- Cu4PO4 (space group P21/c): ML-r2SCAN+U saturation magnetic polarisation J<sub>s</sub> 0.006 T
- Eu<sub>3</sub>Hf<sub>3</sub>C<sub>4</sub> (space group P-31m): ML-r²SCAN saturation magnetic polarisation J<sub>s</sub> 1.115 T
- Ba<sub>16</sub>Hf<sub>7</sub>IrO<sub>32</sub> (space group P4/mmm): ML-GGA-PBEsol saturation magnetic polarisation J<sub>s</sub> 0.009 T
- MnGe<sub>15</sub>(CN<sub>2</sub>)<sub>8</sub>N<sub>16</sub> (space group P1): ML-r²SCAN saturation magnetic polarisation J<sub>s</sub> 0.044 T